crystal  functional  remark  result
I4/mmm Ba2HfS4(001) on Pm-3m SrTiO3(100)  ML-r2SCAN+rVV10 with HSE06 band edges  -  valence band offset (Ba₂HfS₄ relative to SrTiO₃) 1.6 eV
4H silicon carbide (0001)A/orthorhombic copper antimony disulfide (001) heterostructure  ML-r2SCAN+rVV10 with HSE06 band edges  -  valence band offset (SiC relative to CuSbS₂) -0.8 eV
hexagonal MgMoN₂(101̄2)/tetragonal cadmium silicon arsenide (101) heterostructure  ML-r2SCAN+rVV10 with HSE06 band edges  -  valence band offset (MgMoN₂ relative to CdSiAs₂) 0.4 eV
rhombohedral calcium stannate (011̄2)/cubic cesium lead chloride (100) heterostructure  ML-r2SCAN+rVV10 with HSE06 band edges  -  valence band offset (CaSnO₃ relative to CsPbCl₃) -2.8 eV
cubic NbRuSb(110)/rhombohedral tellurium trioxide (123̄2) heterostructure  ML-r2SCAN+rVV10 with HSE06 band edges  -  valence band offset (NbRuSb relative to TeO₃) 2.8 eV
cubic ScPtSb(110)/tetragonal copper indium diselenide (101) heterostructure  ML-r2SCAN+rVV10 with HSE06 band edges  -  valence band offset (ScPtSb relative to CuInSe₂) 0.9 eV
cubic ErAuSn(100)/cubic K₃OI(100) heterostructure  ML-r2SCAN+rVV10 with HSE06 band edges  4f levels left out  valence band offset (ErAuSn relative to K₃OI) 2.4 eV
tetragonal PZT 50/50 (110) [perovskite (100)]/cubic aluminum phosphide (100) heterostructure  ML-r2SCAN+rVV10 with HSE06 band edges  -  valence band offset (Pb₂ZrTiO₆ relative to AlP) -1.5 eV